To the reader: each result here is what a machine-learned model estimates the named functional would give, not a calculation or measurement. Some random noise has been added.

The short answer is that the estimated HSE06 binding energy (energy released when two neutral defects form a neutral pair) for an interstitial N atom and an extra Nb atom between lattice sites in adjacent positions in the BN (P63/mmc) lattice is about 4.16 eV.
The predicted neutral binding energy (referenced to the two isolated neutral defects, positive if pairing is favoured) for the nearest-neighbour pair of one Mn atom in an interstitial position and the Se_Te substitutional defect in ZnTe (F-43m), using estimated HSE06, is 0.6 eV.
The relaxed separation energy per unit area for Fe(110) on Pd-ended delafossite-type PdCoO2(0001) with 1.2e15 F atoms per square centimetre trapped beneath the film (remark: this method has passed no lab check, and failed one on pairs that react), according to estimated r2SCAN+rVV10, is 1.82 J/m².
In estimated HSE06, the interstitial trapping energy (energy before capture minus energy after, neutral charge states throughout) associated with the complex formed when one H atom in an interstitial position joins the dopant-decorated vacancy Bi2V in Ge is about 1.7 eV.
The estimated HSE06 prediction for the trap binding energy (last interstitial only, all species neutral, positive if trapped) of N at an interstitial site added to a cluster of one Al substituted next to a vacancy in Ge (Fd-3m) is about 3.5 eV.
Using estimated HSE06, we find that the binding energy (separated minus paired, all defects neutral) for S on the Ge sublattice next to interstitial Zn in SiGe, ordered as zinc blende (the real alloy is random) is 2.1 eV.
Using estimated r2SCAN, we find that the relaxed work of adhesion for the Rh(001)/bixbyite-type In2O3(110) junction incorporating O at a coverage of 1/4 ML (remark: not checked against measurements) is 1.07 J/m2.
The estimated HSE06 prediction for the pair binding energy (neutral charge states, negative if unbound) of an interstitial O atom immediately neighbouring interstitial Li in bulk 2H-MoS2 is 1.15 eV.
The estimated HSE06 value of the pair binding energy (energy of the isolated neutral defects minus that of the neutral pair) for the first-neighbour pair formed by a single Cr interstitial and Cl at an interstitial site in GeO2 (P42/mnm) is about 3.5 eV.
With the estimated HSE06 functional, the pair binding energy for substitutional Cd on the Si site adjacent to substitutional Au on the Ge site in SiGe (F-43m) (remark: all defects neutral) works out to about 1.0 eV.
The table lists the estimated HSE06 binding energy for the 1NN complex of substitutional Si on the O site with Na at an interstitial site in bixbyite Y2O3 (remark: all defects neutral) as 3.34 eV.
Within estimated r2SCAN, the relaxed film-substrate work of separation for the Sb(0001)/ZnO(10-10) (wurtzite structure) interface with F at 3.0 atoms per nm² (remark: not checked against measurements) comes to 0.54 J/m².
The value we adopt for the estimated HSE06 pairwise binding energy of a pair of adjacent defects in SiGe, ordered as zinc blende (the real alloy is random) comprising In substituting for Si and one C atom in an interstitial position (remark: all defects neutral) is about 0.61 eV.
Q: What is the estimated HSE06 pair stabilization energy (energy saved by combining two neutral defects into a neutral complex) for SiGe, ordered as zinc blende (the real alloy is random) with one Li atom in an interstitial position sitting right next to Sr substituting for Si? A: 2.2 eV.
If you need the interstitial binding energy (relative to the existing neutral cluster and a distant neutral interstitial, positive if bound) for interstitial Fe added to the Se3V cluster in Ge (Fd-3m), estimated HSE06 gives 2.2 eV.
Density functional theory with estimated r2SCAN puts the minimum segregation energy (interface minus semiconductor interior, at the most favourable site) for As substituting for Si at the interface of Si(111) with an overlayer of Au (remark: an idealized interface) at about -0.74 eV.
Estimated HSE06 predicts the pair dissociation energy (energy needed to split the neutral pair into isolated neutral defects) for the nearest-neighbour pair of Ga on the B sublattice and Hf substituting for B in BN (F-43m) to be about 0.4 eV.
